Estimates for ideal, clean interfaces

[ML-estimated r2SCAN+rVV10] Sr(111) coating on MoSi₂(101) (molybdenum disilicide structure) (remark: this method has passed no lab check, and failed one on pairs that react): work of interfacial separation per unit area = 2.12 J/m²
[ML-estimated r2SCAN+rVV10] CaCN₂(01-12) on an Ag₂MoO₄(110) substrate: interface separation energy = 0.93 J/m²
[ML-estimated r2SCAN+rVV10] Sr(001) on MgCO3(10−14) (calcite structure) (remark: this method failed a lab check: a work of adhesion's change between two substrates): work of interfacial separation per unit area = 0.63 J/m²
[ML-estimated r2SCAN+rVV10] Ti₆O(0001) on an Au(111) substrate: interface separation energy = 4.63 J/m²
[ML-estimated r2SCAN+rVV10] Pd₃S(110) on a hexagonal BN(0001) substrate (remark: this method failed a lab check: work of separation): interface separation energy = 0.49 J/m²
[ML-estimated r2SCAN+rVV10] Mo₅Si₃(100) on a ZnO₂H₂(101) substrate (remark: this method failed a lab check: work of separation): interface separation energy = 1.57 J/m²
[ML-estimated r2SCAN+rVV10] La₂BiO₂(103) on a Hf(0001) substrate: interface separation energy = 2.26 J/m²
[ML-estimated r2SCAN+rVV10] SrS(100) on a KNdTe₂(10-11) substrate: interface separation energy = 0.32 J/m²